Surrogate-model predictions

Task: estimate the estimated r²SCAN+rVV10 result for a hexagonal CdSe(0001)B/cubic InP(111)A junction.
Answer: interface separation energy 1.7 J m-2

Q: What does estimated r²SCAN+rVV10 give for a cubic YSe(100)/hexagonal Hf5Ge3(10-10) junction?
A: The interface separation energy is 2 J m-2.

Task: estimate the estimated r²SCAN+rVV10 result for a trigonal MgCl2(0001)/ε-ZnO2H2(010) junction.
Answer: interface separation energy 0.2 J m-2

Q: What does estimated r²SCAN+rVV10 give for a cubic TiRu(111)/bcc K(110) junction?
A: The interface separation energy is 1.2 J m-2.

Task: estimate the estimated r²SCAN+rVV10 result for Pm-3m HoHg(111) on P6/mmm HfB2(10-11).
Answer: interface separation energy 2.8 J m-2

Q: What does estimated r²SCAN+rVV10 give for Pm-3m VRh3(111) on Pnma GdAlO3(110) (remark: this method failed a lab check: work of separation)?
A: The interface separation energy is 1.5 J m-2.

Task: estimate the estimated r²SCAN+rVV10 result for a hexagonal ZrB2(0001)/hexagonal BeO(0001)A junction (remark: this method failed a lab check: work of separation).
Answer: interface separation energy 3.1 J m-2

Q: What does estimated r²SCAN+rVV10 give for a hexagonal Ni3N(0001)/fcc Pd(110) junction?
A: The interface separation energy is 3.7 J m-2.

Task: estimate the estimated r²SCAN+rVV10 result for a hexagonal NbSi2(10-11)/orthorhombic Si2N2O(110) junction (remark: this method failed a lab check: work of separation).
Answer: interface separation energy 1.9 J m-2

Task: estimate the estimated r²SCAN+rVV10 result for an orthorhombic antiperovskite Sr3SiO(100)/cubic antiperovskite K3AuO(110) junction.
Answer: interface separation energy 1.3 J m-2

Q: What does estimated r²SCAN+rVV10 give for a tetragonal TeO2(101)/orthorhombic PtO2(010) junction?
A: The interface separation energy is 0.5 J m-2.

Q: What does estimated r²SCAN+rVV10 give for an orthorhombic TiSi(001)/hexagonal LaSeF(10-12) junction (remark: this method failed a lab check: work of separation)?
A: The interface separation energy is 1.1 J m-2.

Q: What does estimated r²SCAN+rVV10 give for a tetragonal SnF4(001)/cubic NaBr(100) junction?
A: The interface separation energy is 0.3 J m-2.

Q: What does estimated r²SCAN+rVV10 give for a hexagonal Cd(0001)/α-GaGeTe(0001) junction (remark: this method failed a lab check: work of separation)?
A: The interface separation energy is 0.4 J m-2.

Task: estimate the estimated r²SCAN+rVV10 result for a wurtz-stannite Cu2HgSiSe4(010)/fluorite-type HgF2(111) junction.
Answer: interface separation energy 0.7 J m-2

Q: What does estimated r²SCAN+rVV10 give for an orthorhombic TlAgTe(001)/orthorhombic PbCl2(001) junction?
A: The interface separation energy is 0.2 J m-2.